Estimates, from a fitted model

SnCl? ML-estimated melting point is 480 K.
LuMn<sub>6</sub>Ta<sub>5</sub>Ge<sub>9</sub>? ML-estimated melting point is 1800 K.